ML-r2SCAN + spin-orbit coupling predicts that Ba2BiScTe5 [Cmc21] has an Eg (r2SCAN+SOC) of 0.8 eV.
ML-r2SCAN + spin-orbit coupling predicts that Ca3Sn2Cl10 [C2/m] has an Eg (r2SCAN+SOC) of 3.6 eV.
ML-r2SCAN + spin-orbit coupling predicts that C7F6ClIrO [P21/c] has an Eg (r2SCAN+SOC) of 2.8 eV.
ML-r2SCAN + spin-orbit coupling predicts that SrGePH4N5 [P21/c] has an Eg (r2SCAN+SOC) of 4.2 eV.
ML-r2SCAN + spin-orbit coupling gives CsKSr3Cl8 [P21] an Eg (r2SCAN+SOC) of 5.9 eV.
ML-r2SCAN + spin-orbit coupling gives Na2MnZr2Se6 [C2/m] an Eg (r2SCAN+SOC) of 1.0 eV.
ML-r2SCAN + spin-orbit coupling gives MgZn2As2 [I41/acd] an Eg (r2SCAN+SOC) of 0.7 eV.
ML-r2SCAN + spin-orbit coupling gives Ba3(PO4)2 [P21/c] an Eg (r2SCAN+SOC) of 5.8 eV.